Estimates for ideal, clean interfaces

| Formula | Functional | W_sep [J m⁻²] |
|---|---|---|
| Nb3B2(100)/Cu6Sn5(001) stack | ML-estimated r2SCAN+rVV10 | 3.63 |
| rubidium selenide (111)/Ca3VN3(010) stack | ML-estimated r2SCAN+rVV10 | 0.43 |